Estimates, from a fitted model

Columns: ML-estimated band gap [electronvolts]; ML-estimated enthalpy of formation [eV/atom]; ML-estimated Young's modulus [gigapascals]; ML-estimated bulk modulus [GPa]
CeOCl$_{0.03}$F$_{0.97}$ = 3.13, -4.14, 140, 110
V$_{0.92}$Sb$_{0.736}$Ta$_{0.184}$O$_4$ = 2.19, -2.17, 180, 110
AuK$_2$SbS$_4$ = 2.05, -0.71, 23, 19
Ag$_2$DySiSe$_4$ = 1.71, -0.86, 45, 49
Na3KO4 = 2.99, -1.34, 62, 47
Al$_2$Ge$_{0.1}$Si$_{0.9}$O$_5$ = 8.71, -3.33, 260, 170
Hf$_{0.53}$Ti$_{0.47}$Se$_2$ (hafnium titanium selenide) (space group P$\bar{3}$m1) = 0.33, -1.34, 57, 38
BaGa$_{0.04}$In$_{1.96}$As$_2$ (barium gallium indium arsenide) = 0.39, -0.71, 66, 46